Neural-network predictions for known or invented materials

When Zr4MgRh3 in P4/mmm is calculated with ML-r²SCAN, the elastic modulus is 87 GPa. We ran ML-r²SCAN on Sr6MgPdGe4 in Amm2 and found that its elastic modulus is 55 GPa. We ran ML-r2SCAN+rVV10 on BSbO4 in I-4 and found that its elastic modulus is 65 GPa. We ran ML-r²SCAN on Sc5Co4Ir in P4/mmm and found that its elastic modulus is 176 GPa. When CuSc3O5 in P2 is calculated with ML-r²SCAN, the elastic modulus is 135 GPa. We ran ML-r²SCAN on ScZr3C4 in Pm-3m and found that its elastic modulus is 357 GPa. When MnCr2Pu4 in P4/mmm is calculated with ML-r²SCAN, the elastic modulus is 85 GPa. We ran ML-r²SCAN on HfMn4Nb7Ni4 in P4/mmm and found that its elastic modulus is 169 GPa. When Tb2Co3Ni5 in Cmc2_1 is calculated with ML-r²SCAN, the elastic modulus is 144 GPa. We ran ML-r²SCAN on MnPt4Cu11 in I4/mmm and found that its elastic modulus is 166 GPa. When Sc2IrAg in Fm-3m is calculated with ML-r²SCAN, the elastic modulus is 112 GPa. We ran ML-r²SCAN on Zr2N in P6_3mc and found that its elastic modulus is 181 GPa. When Y5C3P2 in R-3m is calculated with ML-r²SCAN, the elastic modulus is 165 GPa. We ran ML-r²SCAN on CaPd8 in I4/mmm and found that its elastic modulus is 121 GPa. When ThNaPO in P4/nmm is calculated with ML-r²SCAN, the elastic modulus is 106 GPa. We ran ML-r²SCAN on Nb2Sb4O11 in P-1 and found that its elastic modulus is 84 GPa. We ran ML-r²SCAN on GdGaAl2 in P4/mmm and found that its elastic modulus is 144 GPa. When W3FeC in P4/nmm is calculated with ML-r²SCAN, the elastic modulus is 375 GPa. When Zr4SnC2Bi in C2/m is calculated with ML-r²SCAN, the elastic modulus is 178 GPa. When NaPdSn in Imm2 is calculated with ML-r2SCAN+rVV10, the elastic modulus is 58 GPa. When Hf2RuAu3 in P4mm is calculated with ML-r²SCAN, the elastic modulus is 170 GPa. When RbBO2 in R-3c is calculated with ML-r²SCAN, the elastic modulus is 31.4 GPa. When Ca3IrO6 in R-3 is calculated with ML-r²SCAN, the elastic modulus is 126 GPa. We ran ML-r²SCAN on Zr3Si4SbTe in Amm2 and found that its elastic modulus is 171 GPa. When BeZnGe2As4 in I-42m is calculated with ML-r2SCAN+rVV10, the elastic modulus is 123 GPa. When LaAu3Ge2 in Immm is calculated with ML-r²SCAN, the elastic modulus is 69 GPa. We ran ML-r²SCAN on La8YIn2 in Immm and found that its elastic modulus is 39.8 GPa. When ZnBi6O12 in P4/n is calculated with ML-r²SCAN, the elastic modulus is 81 GPa. When Si2P2H7 in P-1 is calculated with ML-r²SCAN, the elastic modulus is 11.1 GPa. When RbPaI2Br8 in P-1 is calculated with ML-r2SCAN+rVV10, the elastic modulus is 12.4 GPa. We ran ML-r2SCAN+rVV10 on Cs3Na2TmBi4Te10 in C2/c and found that its elastic modulus is 39.8 GPa. When YPd3Si in P4mm is calculated with ML-r²SCAN, the elastic modulus is 127 GPa.